At the ML-r²SCAN+rVV10 level, the (110) surface of Li5Se8 (F-43m) shows a surface energy of 0.30 J/m². At the ML-r²SCAN level, a film of NbB2 on InGaAs2(001) shows an interface energy of 1.35 J/m². At the ML-r²SCAN level, a (100)-oriented surface of ScAgGe2 (P4/mmm, tetragonal) shows a work function of 4.27 eV. According to ML-r²SCAN, LaGe2 (P6/mmm, hexagonal) has an estimated band gap of 0.00 eV. At the ML-r²SCAN level, Y3Zn2Ni15Sb19Te9 (Pmma, orthorhombic) shows a shear modulus of 43.4 GPa. At the ML-r²SCAN level, LiMgAlTeO6 (R3, rhombohedral) shows a hole mass of 4.8 m_e. At the ML-r²SCAN level, a (-111)-oriented surface of C12OBr10 (P-1, triclinic) shows a surface energy of 0.06 J/m². According to ML-r²SCAN+rVV10, a SrZn2P2(10-11) [P-3m1]/Co2FeAl(100) [Fm-3m] junction (remark: this method failed a lab check) has a work of separation of 2.34 J/m². According to ML-r²SCAN+rVV10, CaC2O2N2 (R3c, rhombohedral) has a hole mass of 4.2 m_e. According to ML-r²SCAN, YAu on 3C-SiC(001) has an interface energy of 1.61 J/m². According to ML-r²SCAN, a (010)-oriented surface of wolframite InNbO4 has an ionization potential of 7.26 eV. According to ML-r²SCAN+rVV10, amorphous Mg57B43 oxide (remark: a learned potential made the glass) has a Young's modulus of 95 GPa.